These calculated values have been blurred a little, so none is exact

formula	case	functional	remark	result
wurtzite GaN	Be_Ga substitutional defect and a single S atom replacing N on neighbouring sites	approximate HSE06	-	binding energy of the neutral pair 4.18 eV
silicon	In on Si's site next to interstitial Co	approximate HSE06	-	charge-neutral pair binding energy 1.43 eV
w-AlN	Be on Al's site next to Ca on Al's site	approximate HSE06	the host may rearrange around Be_Al–Ca_Al(+1)	depth of the +1/0 level below the CBM 4.43 eV
monoclinic HfO2	complex of F substituting for O and a missing O atom	approximate HSE06	-	distance of the 0/-1 level below the conduction band 0.1 eV
α-Al2O3	nearest-neighbor pair of Cl on the O site and a C atom occupying an Al site	approximate HSE06	C_Al–Cl_O can rearrange into a lower defect	binding energy (positive if they attract) (Fermi level at mid-gap) 0.94 eV
Hf0.5Zr0.5O2 in hafnia's polar orthorhombic form, with Hf and Zr in alternate (001) planes	Al on Zr's site next to Ta on Hf's site	approximate HSE06	-	binding energy (positive if they attract) (Al_Zr(-1) + Ta_Hf(-1) → Al_Zr–Ta_Hf(-2)) -0.25 eV
bixbyite In2O3	N_O-Zn_In pair	approximate HSE06	-	binding energy (attraction positive) for N_O(+4) + Zn_In(0) → N_O–Zn_In(+4) 2.41 eV
4H-SiC	single P atom replacing Si directly beside Mg substituting for Si	approximate HSE06	-	fixed-charge binding energy for Mg_Si(0) + P_Si(+1) → Mg_Si–P_Si(+1) 0.3 eV